According to ML-r2SCAN+U, NaNiV2O7 [P4mm] has a formation energy per atom of -1.96 eV atom⁻¹.
At the ML-r2SCAN+rVV10 level, Ba₈Sb₄O₃ [#139] shows a shear modulus of elasticity of 17.9 GPa.
According to ML-HSE06 + SOC, an InAs₀.₇₅P₀.₀₆₂₅Sb₀.₁₈₇₅/InGaP (25% In) heterostructure, coherently strained to (110)-oriented GaAs (remark: this method failed a lab check) has a hole barrier from InAs₀.₇₅P₀.₀₆₂₅Sb₀.₁₈₇₅ into In₀.₂₅Ga₀.₇₅P of 1.08 eV.
According to ML-r2SCAN, a dilute Cr impurity in Ir [#225] has a dissolution energy from the elemental solute of -0.88 eV.
According to ML-r2SCAN+rVV10, a-Si₂₂Te₂₆S₂₁As₃₁ (remark: a learned potential made the glass) has an energy of formation from the elements of -0.14 eV atom⁻¹.
At the ML-r2SCAN level, MgZn₂Ga [#123] shows a plasma energy ħω_p of 9.71 eV.
According to ML-r2SCAN, ScVPt₄ [#12] has an estimated energy band gap of 0.00 eV.
At the ML-r2SCAN level, K₃PuTl₂ReClF₁₂ [#146] (remark: without LO-TO splitting) shows an ω_max(Γ) of 545 cm⁻¹.
According to ML-PBEsol, a (021) slab of Sc₄GaW₃ [#63] has a surface energy of 1.74 J/m2.
According to ML-r2SCAN+rVV10, a Pm3̄m TiRu(111)/Fd3̄m Ge(100) stack (remark: this method failed a lab check) has a work of separation W_sep of 3.74 J/m2.
At the ML-HSE06 level, SnF₄ [#43] shows an optical permittivity ε_opt of 2.24.
At the ML model of a dielectric-dependent hybrid + SOC level, a β-AlIn₀.₂₅Ga₀.₇₅O₃/β-Al₀.₂₅In₀.₂₅Ga₁.₅O₃ heterostructure, coherently strained to (010)-oriented β-Al₁.₂₅In₀.₅Ga₀.₂₅O₃ (remark: this method failed a lab check) shows an electron barrier from β-AlIn₀.₂₅Ga₀.₇₅O₃ into β-Al₀.₂₅In₀.₂₅Ga₁.₅O₃ of -0.61 eV.